# Surrogate-model predictions for real and hypothetical materials (not first-principles results)

When Ag3Zn4Be2Ba3Sb3 [Cmc2_1] is calculated with ML-r²SCAN, the resistivity–mean free path product along the worst axis is 128 ×10⁻¹⁶ Ω m².

We ran ML-r²SCAN on AlPr8Sb3Se4 [R-3m] and found that its absorptive part of the interband relative permittivity at 5 eV is 7.9.

We ran ML-r2SCAN+U on Fe3YSr2O8 [I4/mmm] (at 300 K) and found that its frequency at 90% cumulative lattice thermal conductivity is 355 cm^-1.

When hexagonal ZrNi3(0001) on a hexagonal Pr(0001) substrate is calculated with ML-r2SCAN+rVV10, the V_CPD is 1.4 eV.

When CoTl3O6 [Pna21] is calculated with ML-r2SCAN+U, the energy change from FM to the most stable non-FM ordering is -18 meV per magnetic atom.

We ran ML-r²SCAN on a neutral S-site vacancy in Ag3PS4 [Pmn2_1] (S-rich) and found that its energy of formation with atoms fixed at their unrelaxed positions is 2.1 eV.

We ran ML-r²SCAN on InNb4As2Se [P-6m2] and found that its bulk modulus under hydrostatic loading is 125 GPa.

When Ti3Pr2CeB12 [Pbam] is calculated with ML-r²SCAN, the C33 is 369 GPa.

When Zr2TiCr6Ge3Te18 [Cm] is calculated with ML-r2SCAN+rVV10, the magnetic moment per atom is 0.56 Bohr magnetons per atom.

When SnTiHf3Ca4O14 [P-1] (at 300 K) is calculated with ML-r²SCAN, the anharmonic phonon line width in % of frequency (heat-capacity-weighted average) is 3.0.

We ran ML-r2SCAN+rVV10 on amorphous H51Si30B14Nb5 at 1.777 g/cm³ (remark: a learned potential made the glass; the potential biases the coordination) and found that its average coordination number Z is 5.

When Pb2MnBaS4 [Pmn2_1] (at 300 K) is calculated with ML-r2SCAN+rVV10, the median mean free path of heat carriers is 14 nm.